The (132) face of orthorhombic Zn2Rh3Mg (space group Cmmm) was studied in ML-r2SCAN+rVV10, where its WF equals 4.6 eV. Within ML-r2SCAN+rVV10, LaGeS3 (space group P21/c) is found to have a hole effective mass mh* of 1.2 m₀. Within ML-r2SCAN meta-GGA, Sr2HfZrO6 (space group C2/c) is found to have an orientation-averaged linear expansion coefficient α(300 K) of 8 ppm/°C. Within ML-r2SCAN meta-GGA, orthorhombic InNaSb3As (space group Pnma) (temperature: 300) is found to have a r2SCAN-BTE orientationally averaged lattice thermal conductivity at 300 K in the isotopically pure limit of 0.9 W/mK.